CuY2 [I4/mcm] / ML-DFT (r2SCAN) / bulk/shear modulus ratio 3.4
Na9LaO3 [R-3] / ML-DFT (r2SCAN) / speed of longitudinal sound waves 3.5 km/s